Estimates for ideal, clean interfaces

1. Pnma PdSi(101) on Pm-3m Po(100): ML-estimated r²SCAN+rVV10 ideal work of separation (W<sub>sep</sub>) 1.16 J/m^2
2. Pm-3m YbIn(110) on R-3c NdAlO3(0001): ML-estimated r²SCAN+rVV10 (remark: this method failed a lab check: work of separation) ideal work of separation (W<sub>sep</sub>) 1.5 J/m^2
3. copper aluminum ditelluride (001)/lead fluoride (110) junction: ML-estimated r²SCAN+rVV10 ideal work of separation (W<sub>sep</sub>) 0.32 J/m^2
4. strontium (111)/Al-ended titanium aluminum carbide 312 (0001) (312 MAX type) stack: ML-estimated r²SCAN+rVV10 (remark: this method has passed no lab check, and failed one on pairs that react) separation work 1.6 J/m^2